## AlSb<sub>0.4375</sub>As<sub>0.5625</sub>–gallium antimonide heterointerface on a (110) CdS<sub>0.125</sub>Se<sub>0.875</sub> substrate
ML-HSE06+SOC results
remark: this method failed a lab check
valence band discontinuity ΔE<sub>v</sub> (positive if higher in the first layer): -0.71 eV

## RbCaLuH6 (space group P-6)
ML-r²SCAN results
conduction-band effective mass: 1.16 m₀

## non-crystalline Hf–Al–O (29.9 at.% Hf, 4.1 at.% Al and 66 at.% O)
ML-r2SCAN+rVV10 results
remark: a learned potential made the glass
E-modulus: 153 GPa

## amorphous Si55Ca45 oxide
an ML model of a learned potential results
mass per unit volume: 2.88 g/cm³